A fitted model's guesses for known or invented materials:

When an oxygen-site vacancy in Mo$_3$W$_4$SO$_{24}$ [R$\bar{3}$] is calculated with ML-DD-RSH-CAM (remark: further charges may be stable), the transition level ε(+/0) measured from the VBM is 3.8 eV. When lanthanum substituting for strontium in Sr$_2$GaAlSe$_5$ [Cmc2$_1$] is calculated with ML-r2SCAN+rVV10 with HSE06 band edges (remark: further charges may be stable), the transition level ε(+/0) measured from the VBM is 2.3 eV. When molybdenum substituting for vanadium in Ba$_2$DyV$_3$O$_{11}$ [P2$_1$/c] is calculated with ML-HSE06 (remark: further charges may be stable; 4f levels left out), the transition level ε(+/0) measured from the VBM is 3.9 eV. We ran ML-r2SCAN with HSE06 band edges on Tm on Zn's site in MgZnO2 [Pmc21] (remark: further charges may be stable; 4f levels left out) and found that its transition level ε(+/0) measured from the VBM is 3.8 eV. We ran ML-r2SCAN with HSE06 band edges on lanthanum substituting for scandium in BiSc(BO$_3$)$_2$ [R$\bar{3}$] (remark: further charges may be stable) and found that its transition level ε(+/0) measured from the VBM is 0.7 eV. We ran ML-r2SCAN+rVV10 with HSE06 band edges on copper substituting for calcium in Ca$_2$CdNiSe$_4$ [I$\bar{4}$2m] (remark: further charges may be stable) and found that its transition level ε(+/0) measured from the VBM is 0.5 eV. We ran ML-r2SCAN+rVV10 with HSE06 band edges on Pd on Dy's site in RbDyS2 [R-3m] (remark: further charges may be stable; 4f levels left out) and found that its transition level ε(+/0) measured from the VBM is 0.8 eV. When iron substituting for lanthanum in BaLaNbO$_5$ [P$\bar{1}$] is calculated with ML-HSE06 (remark: further charges may be stable), the transition level ε(+/0) measured from the VBM is 0.9 eV.